Estimates, from a fitted model

# ML-estimated shear modulus [GPa]; ML-estimated energy of formation [eV/atom]; ML-estimated Debye temperature [K]; ML-estimated thermal conductivity κ [W/(m K)]; ML-estimated atomic volume Ω [Å³]
BaAg4O3, 18 -0.9 188 1.08 17.68
IIrTe, 21 -0.22 157 2.70 27.6
CCr2Fe, 120 -0.11 603 13.1 9.82
Br6FeNa3, 7.2 -1.4 163 1.08 28.6
ZrGe, 75 -0.9 416 16.2 18.64
Ca0.3Ba0.7NiPt3O8, 49 -1.2 313 4.94 12.99
Mg2.4Te0.01Sb0.995Fe0.6Bi0.995, 23 -0.32 218 1.99 25.4
Zn0.04Be1.96SiO4, 100 -3.1 917 15.8 8.87
Na3Al4Ni3F21, 42 -3.2 515 3.58 11.52
CoO3Sc, 110 -2.6 616 7.3 9.44
cubic Co2O (Pn-3m), 39 -0.68 338 17.4 10.60
F5Sb, 14 -2.3 234 2.57 15.06
Ti0.87Ge0.13, 59 -0.27 410 8.5 16.95
BeCl1.9Br0.1, 7.9 -1.7 229 2.34 22.9
Ti3Si0.1Ge0.9C2, 130 -0.9 728 35.1 12.23
Ir9Co4 (Cmcm), 170 0.02 395 65 13.31
Sr0.9Ba0.1O, 54 -3.0 400 3.39 17.49
LaAl0.2Ni4.8, 60 -0.28 371 29.2 14.42
CaCo1.085Ni0.785As1.94P0.06, 41 -0.67 280 13.2 16.68
monoclinic EuNa2O8Se2 (C2/c), 24 -1.8 310 1.97 14.01
K0.98Na0.02B5.67, 90 -0.15 838 41.5 10.83
Ti3Si0.1Sn0.9C2, 120 -0.9 637 33.7 13.13
Ta6Zn4SN12, 100 -1.0 422 5.8 12.01
SrPd2Sn2, 22 -0.77 198 20.8 22.9